P21/m Zn3Mo2O9(001) on P-3m1 SnS2(0001); ML-r2SCAN+rVV10; interfacial dipole energy: 0.6 eV
rhombohedral Ga2O3(0001)/cubic Sr3BiN(110); ML-r2SCAN+rVV10; interfacial dipole energy: 2.1 eV
orthorhombic Zn2SnO4(101) [spinel (111)]/cubic Si(110), coincidence cell 3; ML-r2SCAN+rVV10; interfacial dipole energy: -1.4 eV
trigonal Ge2As2Te5(0001)/trigonal Te(10-10); ML-r2SCAN+rVV10; interfacial dipole energy: 0.0 eV
hexagonal La(0001)/orthorhombic Ag5SbS4(010); ML-r2SCAN+rVV10; interfacial dipole energy: -1.7 eV
cubic CoSi2(111)/orthorhombic Cu2CdSiSe4(110); ML-r2SCAN+rVV10; interfacial dipole energy: 0.7 eV
orthorhombic AuSn4(110)/cubic GaSb(100); ML-r2SCAN+rVV10; interfacial dipole energy: -0.2 eV
orthorhombic Rh2O3(100)/tetragonal Sr4P2O(001); ML-r2SCAN+rVV10; interfacial dipole energy: 1.7 eV
tetragonal Sn(100)/tetragonal ZnSnAs2(101), coincidence cell 2; ML-r2SCAN+rVV10; interfacial dipole energy: -0.6 eV
cubic GaN(110)/hexagonal MoS2(0001); ML-r2SCAN+rVV10; interfacial dipole energy: 0.2 eV
cubic Ca(111)/trigonal SiO2(10-10); ML-r2SCAN+rVV10; interfacial dipole energy: -2.1 eV
cubic LiF(100)/tetragonal WO3(001); ML-r2SCAN+rVV10; interfacial dipole energy: -0.2 eV
hexagonal WS2(0001)/orthorhombic Sr2In2O5(100); ML-r2SCAN+rVV10; interfacial dipole energy: -0.3 eV
rhombohedral LaCuO2(01-12)/orthorhombic AlInN2(010) [wurtzite (10-10)]; ML-r2SCAN+rVV10; interfacial dipole energy: -1.0 eV
orthorhombic PbCl2(100)/cubic GaAs(100); ML-r2SCAN+rVV10; interfacial dipole energy: 0.4 eV
Fmmm Cs2P3(001) on Immm Rb2PtS2(011); ML-r2SCAN+rVV10; interfacial dipole energy: -0.2 eV